monolayer MoTe2 on ZrN(100) was studied in ML-r²SCAN+rVV10 with HSE06 band edges (remark: this method failed a lab check), where its electron barrier equals 0.40 eV.

Within ML-GW (G0W0 from r²SCAN), LiCoPtS₄ [Imma] is found to have a predicted band gap of 1.51 eV.

The (021) surface of Ni3Pt11Sb2 [Pmmn] was studied in ML-DFT-r2SCAN, where its work function equals 5.08 eV.

crystalline Ti3HfC4 on amorphous HfO2 with 7 O/nm² between them was studied in ML-DFT-r2SCAN (remark: a learned potential made the glass), where its unrelaxed work of separation equals 3.18 J/m².

Ag₈In [C2/m] was studied in ML-DFT-r2SCAN, where its bulk modulus equals 99 GPa.

the LaRh₂/SiGe(001) interface was studied in ML-DFT-r2SCAN, where its interface energy equals -0.64 J/m².

PrBiHf₂O₇ [Ima2] was studied in ML-DFT-r2SCAN, where its shear modulus equals 75 GPa.

Within ML-DFT-r2SCAN, amorphous Sb62Y38 oxide (remark: a learned potential made the glass) is found to have a formation energy of -2.44 eV/atom.